Provenance: each value below was estimated by a machine-learned model emulating the named method, and none was calculated or measured. Some random noise has been added.

Q: What is the surrogate r2SCAN best-site segregation energy (interface minus semiconductor interior) for an interstitial Co atom at the boundary between SiGe(001) and a film of LuSi (CrB type) (remark: an idealized interface)? A: -1.3 eV.
Applied to Se at a site normally held by Si in the interfacial region of VH2/Si(001) (remark: an idealized interface), surrogate r2SCAN gives the segregation energy per atom (most stable interface position minus a position inside the semiconductor) as about -2.0 eV.
For the binding energy (energy released when two neutral defects form a neutral pair) for the 1NN complex of Zr substituting for Sc with an interstitial Au atom in Sc2O3, the surrogate HSE06 value is 3.23 eV.
When Pt(111) on rutile-type IrO2(110) with 0.58 ML of O between them (remark: this method has passed no lab check, and failed one on pairs that react) is treated with surrogate r2SCAN+rVV10, the relaxed film-substrate work of separation is 1.9 J/m².
We report the surrogate HSE06 defect binding energy (pair and separate parts all uncharged, positive means bound) for the C-on-O substitution with a single Li interstitial as its nearest neighbour in TiO2 (I41/amd) as 2.34 eV.
